Values estimated by a neural network for known or invented materials

Crystal	Symmetry	Theory	me* [m₀]
monoclinic AcNpO4	No. 15	ML-r2SCAN	8.9
trigonal YCuSe2	No. 156	ML-r2SCAN	0.72
orthorhombic CuSi4O9	No. 46	ML-HSE06 with spin-orbit coupling where it matters, over all directions	28
monoclinic potassium tetrafluoroiodate	No. 15	ML-r2SCAN+rVV10	2.32
monoclinic AgCaInTe3	No. 8	ML-HSE06 with spin-orbit coupling where it matters, over all directions	0.199
monoclinic ZnSi2WO8	No. 12	ML-r2SCAN	1.89
K4Ho3BiO8	R-3m	ML-r2SCAN	1.18
monoclinic ScGdBr6	No. 15	ML-r2SCAN+rVV10	9.2
monoclinic Ca3Ce2PuN6	No. 12	ML-r2SCAN	12.5
rhombohedral Sn4SeS3	No. 146	ML-r2SCAN+rVV10	0.51
orthorhombic K2BaMgAl8Sb4P6	No. 26	ML-r2SCAN+rVV10	0.38
CoGaBrCl4	Fmmm	ML-r2SCAN+U+rVV10	22.9
C8H18N3OP	P-1	ML-r2SCAN	3.7
triclinic C23H15YO	No. 2	ML-r2SCAN+rVV10	4.9
Mg4Cd12PoTe3Se12	P1	ML-r2SCAN	0.140
cubic KRb3Si2I9Cl3	No. 225	ML-r2SCAN+rVV10	0.34
Sr2MgAs2	Ibam	ML-r2SCAN+rVV10	0.41
triclinic C13H9N3O6S2	No. 2	ML-r2SCAN+rVV10	7.3
triclinic C10H10ClCrNO3	No. 2	ML-r2SCAN+rVV10	12.1
BaCl2·H2O	Pnma	ML-r2SCAN+rVV10	0.44
tetragonal LaCu2O4	No. 88	ML-r2SCAN	1.77
tetragonal Sr2NdCu2NbO8	No. 123	ML-r2SCAN	0.92
orthorhombic Rb2TiAs2	No. 72	ML-r2SCAN+rVV10	1.71
trigonal SrCoIO6	No. 149	ML-r2SCAN	3.0
tetragonal La2Zr2O5Te2	No. 135	ML-r2SCAN+rVV10	0.97
triclinic CaZnS2	No. 2	ML-r2SCAN	0.43
HoBi2O4Cl	P4/mmm	ML-r2SCAN	0.29
rhombohedral TeSb64	No. 166	ML-r2SCAN	0.206
Li2PbSnO4	Pmn21	ML-r2SCAN	0.69
Ca2Mg5Be3O10	I-42d	ML-r2SCAN, without spin-orbit coupling, over all directions	0.51
monoclinic Sr2Zn4SnGeTe8	No. 4	ML-r2SCAN+rVV10	0.44
orthorhombic SnH10C7Se	No. 43	ML-r2SCAN+rVV10	2.04